ML-DFT (r2SCAN) predicts that TiPt<sub>7</sub> [Fm-3m, No. 225] has a density of states at the Fermi level of 1.03 per eV per atom.

ML-DFT (r2SCAN) gives Co<sub>2</sub>Hf<sub>3</sub>S<sub>3</sub> [R-3, No. 148] a mean sound velocity v<sub>m</sub> of 3.12 km s⁻¹.